Approximate values: calculated results with some random noise added.

In this work, the upper bound on the migration barrier (in all three dimensions) for V_Ga-mediated Zn_Ga diffusion in Ga2 O3 (C2/m, β-phase, q = -4) (remark: The guest and the vacancy have formal charges of one sign, so they may repel, and be kept together only by the definition) at the approximate DFT-r2SCAN level is about 2.46 eV.
With approximate DFT-r2SCAN, the upper bound on the migration barrier (in all three dimensions) for migration of the oxygen interstitial in N4 Si3 (P6_3/m, β-phase, q = 0) is about 2.1 eV.
As for migration of the lanthanum interstitial in Hf1 O2 (P2_1/c, monoclinic, q = +3) (remark: In r2SCAN a form with the displaced host atom further from the guest, or the host further rearranged, lies up to 0.1 eV below the lowest compact form), the upper bound on the migration barrier (in all three dimensions) with approximate DFT-r2SCAN comes out at 2.40 eV.
For migration of the iron interstitial in Ga1 In1 O4 Zn1 (P2/m, ordered crystalline, q = +2, unpaired electrons: 4), the approximate DFT-r2SCAN upper bound on the migration barrier (within the (0 0 1) plane) is 0.6 eV.
In the case of migration of the hafnium interstitial in F1 O1 Y1 (R-3m, rhombohedral, q = +4) (remark: r2SCAN's barrier changed by +0.34 eV from the smaller supercell to the larger, so it may not be converged in the cell's size; In r2SCAN the search met a form with two or more host atoms on other elements' sites, 3.1 eV under the path's top; The lowest form's or the saddle's largest moves, in the smaller cell and then in HSE06, add up to over 0.8 Å, so HSE06's value is less sure), the upper bound on the migration barrier (in all three dimensions) from approximate DFT-r2SCAN is about 4.65 eV.
For H migration by the interstitial mechanism in TiSi2 (Fddd, C54), approximate DFT-r2SCAN gives the upper bound on the migration barrier (in all three dimensions) as about 0.22 eV.
The upper bound on the migration barrier (in all three dimensions) obtained with approximate DFT-r2SCAN for migration of the arsenic interstitial in Ge1 O2 (P4_2/mnm, rutile, q = +3) is about 1.96 eV.
